# Machine-learning estimates (not calculations)

Calculations on Co4Ge3Sb6Se3 in R-3 with ML-DFT-r2SCAN (remark: without LO-TO splitting) yield a highest optical phonon frequency at Γ of 285 cm^-1. With ML-r2SCAN with HSE06's shift, we obtain for amorphous (TiO₂)₀.₇₂₆(Y₂O₃)₀.₂₇₄ (remark: a learned potential made the glass; this method failed a lab check) a predicted Eg (Tauc) of 4.32 eV. Calculations on Rh2IrS6 in C2/m with ML-DFT-r2SCAN yield a rigidity modulus of 76 GPa. With ML-DFT-r2SCAN, we obtain for a neutral missing Sc atom (v_Sc) in trigonal Al₂Ga₂Sc in P-3m1 (Sc-rich) a formation enthalpy of 2.05 eV. Calculations on Mg11ZnHg3Se15 in Pmc21 with ML-r2SCAN and r2SCAN+rVV10 yield a low-frequency dielectric constant of 8.9. With ML-r2SCAN+rVV10 with HSE06 band edges, we obtain for β-W (100) deposited on In₂O₃ (100) (remark: this method failed a lab check) an n-type Schottky barrier of -0.42 eV. Calculations on amorphous Fe40Si20Te23Se17 with ML-DFT-r2SCAN (remark: a learned potential made the glass) yield a static relative permittivity of 15.4. Calculations on tetragonal AgCoCu₂RhZn₂ in P4/mmm with ML-DFT-r2SCAN yield a rigidity modulus of 55 GPa. Calculations on amorphous (Ta₂O₅)₀.₆₂₆(TiO₂)₀.₃₇₄ with ML-r2SCAN+rVV10 (remark: a learned potential made the glass) yield an E_form of -3.08 eV atom⁻¹. Calculations on hexagonal CdS (0001)A covered by ZnSiN₂ (100) with ML-r2SCAN+rVV10 with HSE06 band edges yield a valence band offset of the film with respect to the substrate of -0.42 eV. Calculations on monolayer BiOCl on Ti2CCl2 with ML-r2SCAN+rVV10 with HSE06 band edges (remark: this method failed a lab check) yield an n-type Schottky barrier of 0.04 eV. Calculations on a K₀.₅Ag₀.₅Nb₀.₇₅Sb₀.₂₅O₃/BiGaO₃ heterostructure, strained to SrTiO₃ (001) with an ML model of a dielectric-dependent hybrid with spin–orbit coupling (remark: this method failed a lab check) yield a valence band offset of the first layer with respect to the second layer of -0.70 eV.